{"formula": "Bi3TaO8", "sg": "Pc", "xc": "ML-r2SCAN", "bandgap (r2SCAN, SOC not included) [eV]": 1.7}
{"formula": "tetragonal K3Na4PaSe8", "sg": "P-42m", "xc": "ML-r2SCAN", "bandgap (r2SCAN, SOC not included) [eV]": 1.3}